Task: estimate the ML-r2SCAN meta-GGA result for amorphous 34.6Al₂O₃·46.2SiO₂·19.2Y₂O₃ (remark: a learned potential made the glass).
Answer: per-atom formation energy -3.24 eV atom⁻¹

Task: estimate the ML-r²SCAN+D3 result for a-Ge₁₂Si₂₂S₆₆ (remark: a learned potential made the glass).
Answer: per-atom formation energy -0.50 eV atom⁻¹